Learned estimates of DFT results for real and hypothetical materials:

| formula | space group | case | theory | result |
|---|---|---|---|---|
| FeGaGe2 | Cmmm | neutral gallium vacancy defect, Ga-rich limit | ML-DFT (r2SCAN) | formation energy E_f 0.99 eV |
| HoAl3(BO3)4 | R32 | - | ML-r2SCAN, quasi-harmonic to first order | average linear CTE at 300 K (r2SCAN) 4.3 10⁻⁶/K |
| Ta2OF4 (110) surface | Im-3m | - | ML-DFT (r2SCAN) | ionization potential 4.46 eV |
| TaTl3In3Ga3Te13 | I-43m | - | ML-r2SCAN+rVV10 | heat of formation -0.36 eV per atom |